Estimated by a model fitted to DFT

We ran ML-predicted HSE06 on the Ca_Hf-K_i pair in m-HfO2 (remark: shallow levels aren't counted) and found that its position of the +1/-1 level above the VBM is 1.01 eV.